Estimates for ideal, clean interfaces

Crystal  Theory  Interfacial work of separation [J/m^2]
rhombohedral PdCoO2(01-12)/bcc Ta(110) interface  ML-r2SCAN+rVV10  4.3